Machine-learning estimates (not simulated directly):

We ran ML-r²SCAN on HfTiRuN [Cmcm, orthorhombic] and found that its longitudinal elastic wave velocity (v_l) is 6.0 km/s.
When BaSrSi6Sn2O18 [P-1] is calculated with ML-HSE, the birefringence is 0.02.
We ran ML-r²SCAN on TaNb2 [R-3m] and found that its Fermi-surface rms average of v_F is 5.3 ×10⁵ m/s.
When Ti9Zn3GaC7 [I4mm, tetragonal] is calculated with ML-r²SCAN, the interband ε_2 at 2 eV is 17.
We ran ML-r²SCAN on Mg6SiNi16Ge2Ru8 [R3m, rhombohedral] and found that its ΔE_f with SOC is -0.2 eV per atom.
When Hf5AuBi2 [Cmcm, orthorhombic] is calculated with ML-r2SCAN+rVV10, the smallest principal Drude plasma energy ħω_p is 1.9 eV.
When Ca4As6O19 [I23, cubic] is calculated with ML-r²SCAN, the maximum longitudinal piezoelectric voltage coefficient g_33* is 56 mV m/N.
When Ba2Pt(PO4)2 [C2/m, monoclinic] is calculated with ML-r2SCAN+SOC, the α (VB spin splitting) is 0.000 eV Å.
When Ni2FeCdO6 [R3, rhombohedral] (at 300 K) is calculated with ML-r2SCAN+U, the percent 4-phonon contribution to τ⁻¹ of heat-carrying phonons is 3.8.
When Ca2LaAgGeRh2S9 [P2/m, monoclinic] is calculated with ML-r2SCAN+rVV10 shifted to the HSE06 gap, the optical anisotropy Δn (589 nm) is 0.3.
When R-3 MnTiO3(0001) on R-3m NaHoS2(0001) is calculated with ML-r2SCAN+rVV10 with HSE06 band edges (remark: 4f levels left out), the conduction band offset ΔE_c (positive if lower in the substrate) is 0.2 eV.
We ran ML-r²SCAN on Y15FeNi2Ge6 [C2/m, monoclinic] and found that its transport spin polarization P_t is 6 %.
We ran ML-r²SCAN on Ti2Nb4CdMo2Ru3 [P4/mmm, tetragonal] and found that its absorption cross section per unit volume of a small sphere in water from 700 to 1350 nm is 3.1 μm²/μm³.
We ran ML-r²SCAN on Zr6Pd7Al16 [Fm-3m, cubic] and found that its product of resistivity and mean free path is 32 ×10⁻¹⁶ Ω m².
We ran ML-r2SCAN+U on Ba3CuSb2O9 [P-3m1] and found that its lattice vibrational free energy at 1000 K is -278 meV atom⁻¹.
We ran ML-r2SCAN+rVV10 and HSE06 on InHg6BiSe4S4 [C2, monoclinic] and found that its absolute value of the hydrostatic piezoelectric charge coefficient is 4.9 pC/N.